| Compound | Space group | Theory | Electronic dielectric constant |
|---|---|---|---|
| BaGe2O2N2 | R-3c | ML-HSE06 | 3.78 |
| monoclinic SnGa$_{9}$Zn$_{22}$N$_{25}$ | P2$_{1}$ | ML-HSE06 | 5.97 |